According to ML-r2SCAN, quasi-harmonic to first order, Fe3Sc2Zr2DyB16 [Pmma] has an αV/3 at room temperature (r2SCAN) of 6 10⁻⁶/K.